K2Na2SiPdSe5 (#36), (100) surface
functional: ML-DFT (r2SCAN)
ionization energy: 4.39 eV

MgAl3SiP5 (#4), (102) surface
functional: ML-DFT (r2SCAN)
ionization energy: 5.76 eV

KCaBi (Pnma), (210) surface
functional: ML-DFT (r2SCAN)
ionization energy: 3.63 eV

radium selenide (#194), (11-22) surface
functional: ML-DFT (r2SCAN)
ionization energy: 4.03 eV